Estimates, from a fitted model

For each compound: ML-estimated average atomic volume [Å³ per atom]; ML-estimated compression modulus [GPa]; ML-estimated Young modulus [GPa]
Sr₃Ru₂Si₃O₁₂: 12.22 133 167
Li₉Ni₂S₇ (P2₁3, no. 198): 16.31 41.2 55
CaTbCl₆: 29.0 21.3 25.0
Li₃GaAs₂O₈: 11.54 65 89
Cu₂PClO₄: 13.01 63 87
Er₃Fe₅O₁₂: 11.73 164 192
Tl3NaOs2O9: 16.15 35.7 38.5
SmTi₂: 22.2 67 63